1. face-centered cubic Ag, iridium dissolved at low concentration: ML-r2SCAN dissolution energy from the elemental solute 1.64 eV
2. hexagonal Lu₃C₂Bi [P6₃/mmc]: ML-r2SCAN modulus of elasticity in shear 57 GPa
3. Ra2MgAl2As4 [C2/m]: ML-r²SCAN+rVV10 modulus of elasticity in shear 27.9 GPa
4. orthorhombic Mg₂HgTe₂S [Pmm2]: ML-HSE06 ε∞ 5.96
5. tetragonal Ni₃Rh₄Al [I4/mmm]: ML-r2SCAN ΔHf -0.24 eV/atom
6. InAs(110)/Ag₂BaSnS₄(100) stack, coincidence cell 2: ML-r²SCAN+rVV10 (remark: this method failed a lab check) interfacial work of separation 0.69 J m⁻²
7. ZnO/MgₓZn₁₋ₓO (x = 0.1875) on a (101̄0) Al₀.₂₅Ga₀.₇₅N substrate: ML-HSE06 with spin–orbit coupling (remark: this method failed a lab check) valence band offset ΔEv (positive if lower in Mg₀.₁₈₇₅Zn₀.₈₁₂₅O) 0.17 eV
8. VN(100)/InAs(110) stack, coincidence cell 2: ML-r²SCAN+rVV10 (remark: this method failed a lab check) interfacial work of separation 0.68 J m⁻²
9. monoclinic LuPSe₄(110) slab [P2₁/c], from the bulk band edges: ML-r²SCAN+rVV10 ionization potential 6.20 eV
10. CdZn4Te4Se [Imm2], Mg on Zn's site: ML-HSE06 (remark: further charges may be stable) acceptor level (0/−) above Ev 2.35 eV
11. Na3Ce2UPaCd2S11 [C2/m]: ML-r²SCAN+rVV10 modulus of elasticity in shear 22.1 GPa
12. LaGe contact to Ga₂AsSb(001): ML-r²SCAN with HSE06 band edges (remark: this method failed a lab check) n-type Schottky barrier -0.16 eV
13. rhombohedral La₆MoO₁₂ [R3̄], Zr_La: ML-HSE06 (remark: further charges may be stable) donor level (+/0) above Ev 2.74 eV
14. monoclinic Ca₂MgWS₆ [P2₁/c], Va_S: ML-HSE06 (remark: further charges may be stable) donor level (+/0) above Ev 1.60 eV
15. W(110) on AlF3(10−10) (rhombohedral trifluoride structure): ML-r²SCAN+rVV10 (remark: this method failed a lab check) interfacial work of separation 0.62 J m⁻²
16. amorphous Ga₂₆As₃₀Se₄₄: ML-r²SCAN with HSE06's shift (remark: a learned potential made the glass; this method failed a lab check) predicted optical band gap (Tauc) 1.41 eV